Rough figures, taken from calculations and perturbed at random

- CuAu-type InGaAs2, single Si atom replacing In as a nearest neighbour of an interstitial H atom, an ordered alloy: approximate HSE06 +2/0 ionization level above the VBM 0.91 eV